Surrogate-model predictions

## A-La2O3, Ga on the La site paired with an extra, interstitial N atom
ML-estimated HSE06 results
remark: shallow levels aren't counted
location of ε(+5/+3) above the valence band edge: 0.88 eV